Properties predicted by machine learning (not simulated directly)

We ran ML-r2SCAN+rVV10 on amorphous C:H (43 at.% C and 57 at.% H, mass density 1.947 g cm⁻³) (remark: a learned potential made the glass) and found that its ΔEf is 0.05 eV per atom.